These calculated values have been blurred a little, so none is exact

Calculations on Cl on O's site next to Ta on Zr's site in m-ZrO2 with approximate HSE06 yield a thermodynamic +4/+2 level above the valence band of 0.59 eV.
Calculations on F at a site normally held by O and one Si atom in place of a host Hf atom on neighbouring sites in HfZrO4 (space group Pc) (an ordered alloy) with approximate HSE06 (remark: some electrons of F_O–Si_Hf(-3) may be the host's own; some electrons of F_O–Si_Hf(-5) may be the host's own; F_O–Si_Hf(-5) may not be converged) yield a transition level above valence band (-3/-5) of 5.53 eV.
With approximate HSE06, we obtain for the nearest-neighbour pair of the Al vacancy and one C atom in place of a host Al atom in corundum (Al2O3) (remark: C_Al–v_Al(-3) may not be converged; C_Al–v_Al(-4) may not be converged) a transition level above valence band (-3/-4) of 6.72 eV.
With approximate HSE06, we obtain for Sn on Hf's site next to W on Hf's site in monoclinic HfO2 (space group P21/c) a +2/+1 level relative to the VBM of 2.88 eV.
With approximate HSE06, we obtain for Ge on Si's site next to a vacancy of Si in 4H-SiC (remark: Ge_Si–v_Si can rearrange into a lower defect) a transition level for -2/-3 relative to the VBM of 2.89 eV.
Calculations on one As atom in place of a host Si atom as a nearest neighbour of F at an interstitial site in silicon with approximate HSE06 yield a location of ε(+2/0) above the valence band edge of 0.71 eV.
Calculations on the magnesium vacancy in rock-salt MgO with approximate HSE06 yield a transition level for -1/-2 relative to the VBM of 0.96 eV.
With approximate HSE06, we obtain for one Cu atom in an interstitial position next to Mg substituting for Si in α-quartz SiO2 (remark: Mg_Si–Cu_i(0) can rearrange into a lower defect; Mg_Si–Cu_i can rearrange into a lower defect) a ε(0/-1) above the valence band maximum of 3.68 eV.